* rhombohedral HgMgTe₂ in #160: ML-HSE06 estimated SOC-corrected minimum direct gap 0.75 eV
* triclinic In₁₂S₈Sn₃Te₄ in #2: ML-HSE06 estimated SOC-corrected minimum direct gap 1.03 eV
* rhombohedral HOPaSe in #160: ML-r²SCAN+rVV10 estimated SOC-corrected minimum direct gap 1.39 eV
* BiIrF6 in R-3: ML-r2SCAN estimated SOC-corrected minimum direct gap 1.64 eV
* KTl(SeO4)2 in R-3: ML-r2SCAN estimated SOC-corrected minimum direct gap 2.77 eV
* trigonal HNSr₂ in #164: ML-r²SCAN+rVV10 estimated SOC-corrected minimum direct gap 2.12 eV
* triclinic B₂Br₅H₆Lu₃S₂ in #2: ML-r²SCAN+rVV10 estimated SOC-corrected minimum direct gap 3.58 eV
* hexagonal CeH₂LaS₂ in #187: ML-r2SCAN estimated SOC-corrected minimum direct gap 0.48 eV
* monoclinic CaCr₂O₁₁Tl₂W in #8: ML-r2SCAN estimated SOC-corrected minimum direct gap 2.23 eV
* tetragonal Ag₂MgS₄Si in #121: ML-GW (G₀W₀@r²SCAN) estimated SOC-corrected minimum direct gap 3.04 eV
* tetragonal CdMgTe₂ in #115: ML-HSE06 estimated SOC-corrected minimum direct gap 2.07 eV
* monoclinic AlKSb₂ in #15: ML-r²SCAN+rVV10 estimated SOC-corrected minimum direct gap 0.76 eV